ML-r2SCAN+rVV10 with HSE06 band edges gives I41/amd Sn(100) deposited on Fm-3m LuN(100), lattice match 2 (remark: this method failed a lab check) an electron barrier height of -0.05 eV.
ML-r2SCAN+rVV10 with HSE06 band edges gives Fd-3m LiGa(111) on R-3m B6As(01-12) (remark: this method failed a lab check) an electron barrier height of 1.45 eV.
ML-r2SCAN+rVV10 with HSE06 band edges predicts that Im-3m W(100) deposited on P-31m CaSb2O6(10-12) (remark: this method failed a lab check) has an electron barrier height of 0.28 eV.
ML-r2SCAN+rVV10 with HSE06 band edges predicts that Pm-3m RuAl(110) deposited on R-3m LaCuO2(11-20) (remark: this method failed a lab check) has an electron barrier height of 1.61 eV.